At the ML-HSE level, a (100) slab of holmium oxide bromide (HoOBr) in Pmmn (from the bulk band edges) (remark: 4f levels left out) shows an IP of 8.09 eV. According to ML-r2SCAN+U, BrIORb4 in Cmcm has an incompressibility of 14.6 GPa. According to ML-r2SCAN+D4, a (001) slab of Ba2Cu7LiS4Se2 in Pnnm has an IP of 3.18 eV. At the ML-r2SCAN+rVV10 level, B and Ba on each other's sites in BBaBiS4 in P2_1/m (charge: 0) shows an E_f (close antisite pair) of 3.92 eV. At the ML-r2SCAN+rVV10 with HSE06 band edges level, a film of α-Ga(001) on grossite calcium dialuminate (11-1) (remark: this method failed a lab check) shows a Φ_Bn of 2.14 eV. According to ML-r²SCAN, a (10-12) slab of In3LaSc5 in P6_3/mcm has a specific surface energy of 1.13 J/m². According to ML-r2SCAN+U, BaFeRhO6 in P312 has a modulus of rigidity (G) of 38.3 GPa. At the ML-r²SCAN level, a (210) slab of Co4Sn in I4/m shows a workfunction of 4.50 eV.